Properties predicted by machine learning for known or invented materials (not first-principles results)

We ran ML-DFT-r2SCAN on the InFe2P4 (111) surface (space group Fddd, #70) and found that its work function is 4.58 eV. When the (021) surface of AgNi(SeO4)2 (space group P-1) (from the bulk band edges) is calculated with ML-DFT-HSE06, the ionization energy is 8.91 eV. We ran ML-DFT-r2SCAN on the Mg–Ge antisite pair in Mg8Si3GeO16 (space group P63cm, #185) (charge: 0) and found that its energy to exchange two nearby atoms is 2.27 eV. When a β-Al0.5In0.25Ga1.25O3/β-In0.5Al1.5O3 heterostructure on β-Ga2O3(−201) is calculated with an ML model of a dielectric-dependent hybrid + spin-orbit coupling (remark: this method failed a lab check), the electron barrier from the first layer into the second is 0.73 eV. We ran ML-r2SCAN+rVV10 on W2Re3La2N8H5 (space group P1) and found that its shear modulus is 93 GPa. We ran ML-DFT-r2SCAN on Rb2KNpO5 (space group Immm) and found that its shear modulus is 22.8 GPa. We ran ML-r2SCAN+rVV10 on the Sn3SbAs2 (0001) surface (space group P-3m1, #164) and found that its surface energy is 0.53 J/m2. When CsKGa2Cl8 (space group R-3) is calculated with ML-r2SCAN+rVV10, the formation energy is -1.81 eV/atom.